AgZn3AlS5 [P1] was studied in ML-r2SCAN, where its total infrared absorption intensity equals 3061 km/mol.
Within ML-r2SCAN+rVV10 and r2SCAN, Ca2AsCl [R-3m] is found to have a total infrared absorption intensity of 1298 km/mol.
Sr3Ca3Te2C6 [P-3m1] was studied in ML-r2SCAN, where its total infrared absorption intensity equals 9305 km/mol.
Within ML-r2SCAN, Ra2PdTiO6 [I4/m] is found to have a total infrared absorption intensity of 15720 km/mol.
Within ML-r2SCAN, YHO2 [P63/mmc] is found to have a total infrared absorption intensity of 2542 km/mol.
Ba2Ta2O7 [Cmc2_1] was studied in ML-r2SCAN, where its total infrared absorption intensity equals 14265 km/mol.
Within ML-r2SCAN+rVV10 and r2SCAN, Si2Sn3SeS6O [P-1] is found to have a total infrared absorption intensity of 8182 km/mol.
CdZnSeS [R3m] was studied in ML-r2SCAN, where its total infrared absorption intensity equals 899 km/mol.
Within ML-r2SCAN, CdZnSi2P4 [R-3c] is found to have a total infrared absorption intensity of 3106 km/mol.
Within ML-r2SCAN+U and HSE06, In5Ga2Pb3O15 [P2_12_12_1] is found to have a total infrared absorption intensity of 17653 km/mol.
Bi3Sb3RhNF32 [P21/m] was studied in ML-r2SCAN, where its total infrared absorption intensity equals 8500 km/mol.
Within ML-r2SCAN+rVV10 and r2SCAN, Na(NH3)2NH2 [C222_1] is found to have a total infrared absorption intensity of 3346 km/mol.